crystal & symmetry & system & functional & remark & transition level ε(0/-) measured down from the CBM [eV] \\
\hline
ordered In0.8Al0.2Sb & R3m, no. 160 & In-site Ti & ML-r2SCAN+rVV10 with HSE06 band edges & further charges may be stable & 0.14 \\
PtO2 & P-3m1, no. 164 & missing Pt atom & ML-r2SCAN+rVV10 with HSE06 band edges & further charges may be stable & 1.38 \\